## amorphous Hf0.6Sr0.4O1.6 on InGaAs2
ML-r²SCAN with hybrid band edges results
remark: a learned potential made the glass; this method failed a lab check
electron tunneling barrier: 2.83 eV

## amorphous Sc0.9Mg0.1O0.88N0.38/GaN stack
ML-r²SCAN with hybrid band edges results
remark: a learned potential made the glass; this method failed a lab check
electron tunneling barrier: 1.06 eV

## amorphous Al0.9Sc0.1O1.5/GaN stack
ML-r²SCAN with hybrid band edges results
remark: a learned potential made the glass; this method failed a lab check
electron tunneling barrier: 2.54 eV

## amorphous Ta0.8Mg0.2O2.2/GaN stack
ML-r²SCAN with hybrid band edges results
remark: a learned potential made the glass; this method failed a lab check
electron tunneling barrier: 1.45 eV

## amorphous Hf0.9Sc0.1O1.95 on 4H-SiC
ML-r²SCAN with hybrid band edges results
remark: a learned potential made the glass; this method failed a lab check
electron tunneling barrier: 0.86 eV

## amorphous BiBe0.19O1.71/Si stack
ML-r²SCAN with hybrid band edges results
remark: a learned potential made the glass; this method failed a lab check
electron tunneling barrier: 0.28 eV

## amorphous Nb0.9Nd0.1O2.4/WSe2 monolayer stack
ML-r²SCAN with hybrid band edges results
remark: a learned potential made the glass; this method failed a lab check; 4f levels left out
electron tunneling barrier: -0.29 eV

## amorphous Ga0.7Nb0.3O1.8/WS2 monolayer stack
ML-r²SCAN with hybrid band edges results
remark: a learned potential made the glass; this method failed a lab check
electron tunneling barrier: 0.48 eV

## amorphous HfSnO4/GaN stack
ML-r²SCAN with hybrid band edges results
remark: a learned potential made the glass; this method failed a lab check
electron tunneling barrier: 0.04 eV

## amorphous Si0.8In0.2O1.38N0.35/GaN stack
ML-r²SCAN with hybrid band edges results
remark: a learned potential made the glass; this method failed a lab check
electron tunneling barrier: 1.59 eV

## amorphous B0.6As0.4O1.9/WSe2 monolayer stack
ML-r²SCAN with hybrid band edges results
remark: a learned potential made the glass; this method failed a lab check
electron tunneling barrier: 1.13 eV

## amorphous Hf0.8Al0.2S1.9 on GaN
ML-r²SCAN with hybrid band edges results
remark: a learned potential made the glass; this method failed a lab check
electron tunneling barrier: 1.06 eV